Estimated by a model fitted to DFT

Pm-3n Nb3Sn(110) on P4/nmm ZrS(001)
functional: surrogate r2SCAN+rVV10
work of separation: 2.24 J/m^2

hexagonal Ti3Se4(10-10) on an orthorhombic Ni3B(001) substrate
functional: surrogate r2SCAN+rVV10
work of separation: 2.31 J/m^2

Fm-3m Al(111) on Pnma BaBr2(100)
functional: surrogate r2SCAN+rVV10
remark: this method failed a lab check: work of separation
work of separation: 0.29 J/m^2

rhombohedral PdCoO2(01-15) on a fcc Au(100) substrate
functional: surrogate r2SCAN+rVV10
work of separation: 2.19 J/m^2

L12 CuAu3(110) on a tetragonal AlInAs2(112) [zincblende (110)] substrate
functional: surrogate r2SCAN+rVV10
remark: this method failed a lab check: work of separation
work of separation: 1.74 J/m^2

tetragonal Mo3B2(201) on a tetragonal CuGaSe2(101) substrate
functional: surrogate r2SCAN+rVV10
remark: this method failed a lab check: work of separation
work of separation: 2.01 J/m^2

rock-salt NdTe(100) on a tetragonal CdZnTe2(100) [zincblende (110)] substrate
functional: surrogate r2SCAN+rVV10
remark: this method failed a lab check: work of separation
work of separation: 0.67 J/m^2

cubic PbTe(100) on a cubic Mg3NF3(100) substrate
functional: surrogate r2SCAN+rVV10
work of separation: 0.43 J/m^2

hexagonal ZrNi3(10-10) on a tetragonal Sr3Ti2O7(001) substrate
functional: surrogate r2SCAN+rVV10
remark: this method failed a lab check: work of separation
work of separation: 1.43 J/m^2

cubic CoAl(110) on a fluorite-type PtIn2(111) substrate
functional: surrogate r2SCAN+rVV10
work of separation: 2.21 J/m^2

tetragonal SrTiN2(001) on an orthorhombic InPO4(011) substrate
functional: surrogate r2SCAN+rVV10
work of separation: 1.43 J/m^2

tetragonal PdHg(110) on a tetragonal Nb5Te4(110) substrate
functional: surrogate r2SCAN+rVV10
work of separation: 1.01 J/m^2